According to ML-r2SCAN, ZnInSiNiBiO₇ [P1, no. 1] has a bulk modulus of 109 GPa.
At the ML-r2SCAN+rVV10 level, titanium nitride (001) deposited on Ti-terminated Ti₂AlC(0001) (remark: this method failed a lab check) shows a work of separation of 2.97 J/m².
According to ML-r2SCAN, a (0001) slab of ScTe [P6₃/mmc, no. 194] has a surface energy of 0.90 J/m2.
According to ML-r2SCAN+rVV10, C₁₂H₈N₄S₄Mg [C2/c, no. 15] has a hole mass of 7.1 m_e.
According to ML-r2SCAN, Na₄MoO₅ [P2₁/c, no. 14] has a predicted band gap of 3.11 eV.
At the ML-r2SCAN+rVV10 level, Sn₄TeSe₂S [P-31m, no. 162] shows a predicted band gap of 0.00 eV.
At the ML-r2SCAN with HSE06 band edges level, V_Sn in BaMnSnS₄ [Fdd2, no. 43] (remark: further charges may be stable) shows a transition level above valence band (0/-1) of 1.87 eV.
According to ML-r2SCAN+rVV10 with HSE06 band edges, Au(111) on La2O3(0001) (A-type sesquioxide structure) has an electron barrier of 3.20 eV.